Machine-learning estimates, not calculations

* sphalerite (ZnS), Si-Mn pair (Si_Zn–Mn_i): ML-HSE06 association energy (Fermi level in the middle of the gap, isolated defects minus complex) -0.34 eV
* 4H-SiC, Ni-Cr pair (Ni_C–Cr_i): ML-predicted HSE06 association energy (neutral defects, isolated defects minus complex) 2.59 eV
* ordered Hf0.5Zr0.5O2 (space group Pc), In-vacancy pair (In_Hf–Vac_Zr), alloy in an ordered configuration: ML-predicted HSE06 (remark: shallow levels aren't counted) trap depth Ec − Et (0/-) 4.55 eV
* cubic Y2O3 (space group Ia-3), Na on Y's site next to Nb on Y's site: ML-estimated HSE06 association energy (neutral defects, isolated defects minus complex) 6.96 eV
* m-ZrO2, vacancy-Cr pair (Vac_O–Cr_i): surrogate HSE06 (remark: shallow levels aren't counted) trap level Et − Ev (4+/3+) 2.26 eV
* wurtzite GaN (space group P63mc), Mn on Ga's site next to interstitial C: ML-predicted HSE06 (remark: shallow levels aren't counted) trap level Et − Ev (0/-) 2.55 eV
* Si, Ag-B pair (Ag_Si–B_Si): ML-HSE06 association energy ((Ag_Si-B_Si)⁰ formed from Ag_Si⁺ + B_Si⁻, isolated defects minus complex) 0.64 eV
* 2H-MoS2, Ta-Zr pair (Ta_Mo–Zr_Mo): ML-predicted HSE06 association energy ((Ta_Mo-Zr_Mo)³⁻ formed from Ta_Mo⁻ + Zr_Mo²⁻, isolated defects minus complex) -0.97 eV